Estimated by a model fitted to DFT

formula & functional & remark & result \\
\hline
Pm$\bar{3}$m TiRe(100) on top of P6$_3$/mmc Ru(0001) & surrogate r2SCAN+rVV10 & - & work per unit area to separate the interface into two free surfaces 5.6 J m⁻² \\
Fm-3m Pt(111) on I4/mcm Mo5Si3(100) & surrogate r2SCAN+rVV10 & - & work per unit area to separate the interface into two free surfaces 4.9 J m⁻² \\
Fm-3m K2Te(111) on Fd-3m Ge(110) & surrogate r2SCAN+rVV10 & - & work per unit area to separate the interface into two free surfaces 0.3 J m⁻² \\
Pn$\bar{3}$m Cu$_2$O(110) on top of Pnma SnS(100) & surrogate r2SCAN+rVV10 & - & work per unit area to separate the interface into two free surfaces 1.2 J m⁻² \\
Pm-3m ScAl3(110) on P42/nmc Nb4O5(100) & surrogate r2SCAN+rVV10 & - & work per unit area to separate the interface into two free surfaces 2.6 J m⁻² \\
P4/mmm TiAl(001) on top of F$\bar{4}$3m GaP(100) & surrogate r2SCAN+rVV10 & this method failed a lab check: work of separation & work per unit area to separate the interface into two free surfaces 3.9 J m⁻² \\
Fm$\bar{3}$m Au(111) on top of R$\bar{3}$c LaAlO$_3$(0001) & surrogate r2SCAN+rVV10 & this method failed a lab check: work of separation & work per unit area to separate the interface into two free surfaces 0.7 J m⁻² \\
R-3 MnTiO3(0001) on Fd-3m C(111) & surrogate r2SCAN+rVV10 & - & work per unit area to separate the interface into two free surfaces 1.4 J m⁻² \\
Pt(111) on HfSi2(101) (C49 structure) & surrogate r2SCAN+rVV10 & this method has passed no lab check, and failed one on pairs that react & reversible work per unit area to separate the interface into two free surfaces 4.3 J m⁻² \\
I4/mmm Pa(101) on Im-3m Li(111) & surrogate r2SCAN+rVV10 & - & work per unit area to separate the interface into two free surfaces 2.2 J m⁻² \\
I4$_1$/amd TiO$_2$(101) on top of I$\bar{4}$3d Sc$_4$C$_3$(110) & surrogate r2SCAN+rVV10 & - & work per unit area to separate the interface into two free surfaces 2.5 J m⁻² \\
Pnma YScO3(001) on Imma MgB7(010) & surrogate r2SCAN+rVV10 & - & work per unit area to separate the interface into two free surfaces 1.8 J m⁻² \\
Pm$\bar{3}$m YZn(100) on top of Fm$\bar{3}$m NbC(100) & surrogate r2SCAN+rVV10 & - & work per unit area to separate the interface into two free surfaces 2.7 J m⁻² \\
P2$_1$3 PtAl(111) on top of R$\bar{3}$m TlBiS$_2$(0001) & surrogate r2SCAN+rVV10 & this method failed a lab check: work of separation & work per unit area to separate the interface into two free surfaces 1.2 J m⁻² \\
Pbam Ru$_5$Si$_3$(010) on top of P4/nmm BiOF(001) & surrogate r2SCAN+rVV10 & this method failed a lab check: work of separation & work per unit area to separate the interface into two free surfaces 0.9 J m⁻² \\
Fdd2 Ba$_3$P$_4$(010) on top of P4$_2$/mmc PtS(110) & surrogate r2SCAN+rVV10 & - & work per unit area to separate the interface into two free surfaces 1.6 J m⁻² \\
Pm-3m SrTl(110) on Pm-3m CoAl(110) & surrogate r2SCAN+rVV10 & - & work per unit area to separate the interface into two free surfaces 2.2 J m⁻² \\
Fm$\bar{3}$m LaSb(100) on top of R32 Ni$_3$S$_2$(10$\bar{1}$1) & surrogate r2SCAN+rVV10 & - & work per unit area to separate the interface into two free surfaces 1.2 J m⁻² \\
P4/nmm LaCuOS(001) on I-42m Cu2ZnGeSe4(101) & surrogate r2SCAN+rVV10 & - & work per unit area to separate the interface into two free surfaces 1.1 J m⁻² \\
Al(001) on YAlO3(010) (orthorhombic perovskite structure) & surrogate r2SCAN+rVV10 & this method failed a lab check: a work of adhesion's change between two substrates & reversible work per unit area to separate the interface into two free surfaces 2.3 J m⁻² \\
C2/m CoGe(100) on top of Fm$\bar{3}$m La(111) & surrogate r2SCAN+rVV10 & - & work per unit area to separate the interface into two free surfaces 3 J m⁻² \\
Fm-3m NaBr(100) on F-43m ZnTe(100) & surrogate r2SCAN+rVV10 & - & work per unit area to separate the interface into two free surfaces 0.4 J m⁻² \\
Pm$\bar{3}$m HoTl(110) on top of Cmcm DyCl$_3$(021) & surrogate r2SCAN+rVV10 & this method failed a lab check: work of separation & work per unit area to separate the interface into two free surfaces 1.1 J m⁻² \\
Fm$\bar{3}$m Ni(100) on top of Pnma PtSi(101) & surrogate r2SCAN+rVV10 & - & work per unit area to separate the interface into two free surfaces 3.7 J m⁻² \\